Learned estimates of DFT results for real and hypothetical materials (not first-principles results)

ML-r²SCAN+rVV10 with HSE06 band edges predicts that the CdS (112̄0) (P6₃mc)/AlGaN₂ (100) (Pmc2₁) [wurtzite (11-20)] heterojunction, lattice match 2 has a barrier height for holes going from the film to the substrate of 0.51 eV.

ML-r²SCAN+rVV10 with HSE06 band edges gives the Cs₂PtCl₆ (100) (Fm3̄m)/CuInSe₂ (110) (I4̄2d) heterojunction a barrier height for holes going from the film to the substrate of -1.84 eV.

ML-r²SCAN+rVV10 with HSE06 band edges gives F-43m InSb(111)A on P42/mnm TiO2(110) a barrier height for holes going from the film to the substrate of 2.98 eV.

ML-r²SCAN+rVV10 with HSE06 band edges predicts that the MgSe (100) (Fm3̄m)/K₂PtS₂ (001) (Immm) heterojunction has a barrier height for holes going from the film to the substrate of -2.09 eV.

ML-r²SCAN+rVV10 with HSE06 band edges predicts that the LaCuOSe (100) (P4/nmm)/AlSb (110) (F4̄3m) heterojunction has a barrier height for holes going from the film to the substrate of -0.63 eV.

ML-r²SCAN+rVV10 with HSE06 band edges gives I41/a ZrGeO4(001) on P-6m2 InSe(0001) a barrier height for holes going from the film to the substrate of -3.17 eV.

ML-r²SCAN+rVV10 with HSE06 band edges gives the CuCl (100) (F4̄3m)/BN (110) (F4̄3m) heterojunction a barrier height for holes going from the film to the substrate of 2.31 eV.

ML-r²SCAN+rVV10 with HSE06 band edges gives the Sr₂TiO₄ (001) (I4/mmm)/Cu₂ZnGeS₄ (001) (I4̄2m) heterojunction a barrier height for holes going from the film to the substrate of -1.43 eV.

ML-r²SCAN+rVV10 with HSE06 band edges predicts that the GaSe (0001) (P6̄m2)/MgAl₂O₄ (110) (Fd3̄m) heterojunction has a barrier height for holes going from the film to the substrate of 2.36 eV.

ML-r²SCAN+rVV10 with HSE06 band edges predicts that the Al₅C₃N (0001) (P6₃/mmc)/ScF₃ (100) (Pm3̄m) heterojunction has a barrier height for holes going from the film to the substrate of 6.28 eV.

ML-r²SCAN+rVV10 with HSE06 band edges predicts that R-3m Bi2GeTe4(0001) on F-43m ZnTe(110) has a barrier height for holes going from the film to the substrate of 0.12 eV.

ML-r²SCAN+rVV10 with HSE06 band edges gives the CaSc₂O₄ (001) (Pnma)/La₂GeI₂ (0001) (R3̄m) heterojunction a barrier height for holes going from the film to the substrate of -1.60 eV.